Approximate values from a learned model

1. In0.125Ga0.875Sb/Al0.8125Ga0.1875As0.1875Sb0.8125 on GaSb(001): ML-HSE06 with spin–orbit coupling (remark: this method failed a lab check) VBO (In<sub>0.125</sub>Ga<sub>0.875</sub>Sb − Al<sub>0.8125</sub>Ga<sub>0.1875</sub>As<sub>0.1875</sub>Sb<sub>0.8125</sub>) 0.48 eV
2. ZnSTe (87.5% Te)–Hg<sub>0.5625</sub>Cd<sub>0.4375</sub>S<sub>0.75</sub>Te<sub>0.25</sub> heterointerface grown on InP(001): ML-HSE06 with spin–orbit coupling (remark: this method failed a lab check) VBO (ZnS<sub>0.125</sub>Te<sub>0.875</sub> − Hg<sub>0.5625</sub>Cd<sub>0.4375</sub>S<sub>0.75</sub>Te<sub>0.25</sub>) 0.37 eV
3. AlAsP (50% P)–SiGe (96.875% Ge) heterointerface grown on Ge(001): ML-HSE06 with spin–orbit coupling (remark: this method failed a lab check) VBO (AlAs<sub>0.5</sub>P<sub>0.5</sub> − Si<sub>0.03125</sub>Ge<sub>0.96875</sub>) -1.33 eV
4. AlGaSb (6.25% Al)–AlGaSb (81.25% Al) heterointerface grown on GaAs(001): ML-HSE06 with spin–orbit coupling (remark: this method failed a lab check) VBO (Al<sub>0.0625</sub>Ga<sub>0.9375</sub>Sb − Al<sub>0.8125</sub>Ga<sub>0.1875</sub>Sb) 0.36 eV
5. In0.375Ga0.625As/In0.5Al0.5As0.0625Sb0.9375 on InAs(001): ML-HSE06 with spin–orbit coupling (remark: this method failed a lab check) VBO (In<sub>0.375</sub>Ga<sub>0.625</sub>As − In<sub>0.5</sub>Al<sub>0.5</sub>As<sub>0.0625</sub>Sb<sub>0.9375</sub>) -0.31 eV
6. In<sub>0.6875</sub>Al<sub>0.1875</sub>Ga<sub>0.125</sub>As–GaSb heterointerface grown on GaAs(001): ML-HSE06 with spin–orbit coupling (remark: this method failed a lab check) VBO (In<sub>0.6875</sub>Al<sub>0.1875</sub>Ga<sub>0.125</sub>As − GaSb) -0.99 eV
7. AlAsSb (12.5% Sb)–ZnMgSe (68.75% Zn) heterointerface grown on GaAs(001): ML-HSE06 with spin–orbit coupling (remark: this method failed a lab check) VBO (AlAs<sub>0.875</sub>Sb<sub>0.125</sub> − Zn<sub>0.6875</sub>Mg<sub>0.3125</sub>Se) 1.04 eV
8. InPSb (43.75% Sb)–InGaSb (31.25% In) heterointerface grown on In<sub>0.125</sub>Al<sub>0.875</sub>Sb(110): ML-HSE06 with spin–orbit coupling (remark: this method failed a lab check) VBO (InP<sub>0.5625</sub>Sb<sub>0.4375</sub> − In<sub>0.3125</sub>Ga<sub>0.6875</sub>Sb) -0.43 eV
9. In0.6875Ga0.3125As/AlAs0.25Sb0.75 on InP(001): ML-HSE06 with spin–orbit coupling (remark: this method failed a lab check) VBO (In<sub>0.6875</sub>Ga<sub>0.3125</sub>As − AlAs<sub>0.25</sub>Sb<sub>0.75</sub>) -0.21 eV
10. In0.3125Al0.6875As0.6875P0.3125/Al0.375Ga0.625P on In0.75Al0.25As(001): ML-HSE06 with spin–orbit coupling (remark: this method failed a lab check) VBO (In<sub>0.3125</sub>Al<sub>0.6875</sub>As<sub>0.6875</sub>P<sub>0.3125</sub> − Al<sub>0.375</sub>Ga<sub>0.625</sub>P) -0.14 eV
11. In0.4375Al0.5625As0.875P0.125/AlAs0.75P0.25 on GaP0.375Sb0.625(110): ML-HSE06 with spin–orbit coupling (remark: this method failed a lab check) VBO (In<sub>0.4375</sub>Al<sub>0.5625</sub>As<sub>0.875</sub>P<sub>0.125</sub> − AlAs<sub>0.75</sub>P<sub>0.25</sub>) 0.15 eV
12. SiGe (75% Ge)–Zn<sub>0.75</sub>Mg<sub>0.25</sub>S<sub>0.75</sub>Te<sub>0.25</sub> heterointerface grown on Ge<sub>0.9</sub>Sn<sub>0.1</sub>(110): ML-HSE06 with spin–orbit coupling (remark: this method failed a lab check) VBO (Si<sub>0.25</sub>Ge<sub>0.75</sub> − Zn<sub>0.75</sub>Mg<sub>0.25</sub>S<sub>0.75</sub>Te<sub>0.25</sub>) 1.38 eV
13. GaAsP (18.75% P)–InGaP (31.25% In) heterointerface grown on GaAs(110): ML-HSE06 with spin–orbit coupling (remark: this method failed a lab check) VBO (GaAs<sub>0.8125</sub>P<sub>0.1875</sub> − In<sub>0.3125</sub>Ga<sub>0.6875</sub>P) 0.36 eV
14. ZnS<sub>0.25</sub>Se<sub>0.25</sub>Te<sub>0.5</sub>–Hg<sub>0.3125</sub>Mg<sub>0.6875</sub>S<sub>0.875</sub>Te<sub>0.125</sub> heterointerface grown on InP(001): ML-HSE06 with spin–orbit coupling (remark: this method failed a lab check) VBO (ZnS<sub>0.25</sub>Se<sub>0.25</sub>Te<sub>0.5</sub> − Hg<sub>0.3125</sub>Mg<sub>0.6875</sub>S<sub>0.875</sub>Te<sub>0.125</sub>) 0.80 eV
15. InGaSb (12.5% In)–InAlAs (93.75% In) heterointerface grown on In<sub>0.125</sub>Al<sub>0.875</sub>Sb(001): ML-HSE06 with spin–orbit coupling (remark: this method failed a lab check) VBO (In<sub>0.125</sub>Ga<sub>0.875</sub>Sb − In<sub>0.9375</sub>Al<sub>0.0625</sub>As) 0.51 eV
16. In<sub>0.5</sub>Ga<sub>0.5</sub>As<sub>0.125</sub>P<sub>0.875</sub>–GaAsP (12.5% P) heterointerface grown on GaAs(001): ML-HSE06 with spin–orbit coupling (remark: this method failed a lab check) VBO (In<sub>0.5</sub>Ga<sub>0.5</sub>As<sub>0.125</sub>P<sub>0.875</sub> − GaAs<sub>0.875</sub>P<sub>0.125</sub>) -0.33 eV